# Surrogate-model predictions (not calculations)

Compound & Symmetry & Functional & Remark & Result \\
\hline
RhTbSi & R$\bar{3}$m, no. 166 & ML-PBEsol & - & ρ(300 K) 43.6 micro-ohm cm \\
KNbO$_{3}$/Sr$_{0.5}$Ba$_{0.5}$TiO$_{3}$, coherently strained to (001)-oriented BiScO$_{3}$ & - & an ML model of a dielectric-dependent hybrid with spin–orbit coupling & this method failed a lab check & valence band step from Ba$_{0.5}$Sr$_{0.5}$TiO$_{3}$ to KNbO$_{3}$ -0.09 eV \\
stack with Ge oxide between amorphous SiO$_{2}$ and amorphous HfO$_{2}$ at a coverage of 10.9×10¹⁴ cations/cm² & - & ML-r2SCAN & a learned potential made the glass; this method failed a lab check; the HfO2 is largely crystalline & threshold voltage shift -0.060 V \\
Au$_{4}$PtPd$_{3}$ & I4/mmm, no. 139 & ML-r2SCAN & - & plasma frequency ω$_{p}$ 5.76 eV \\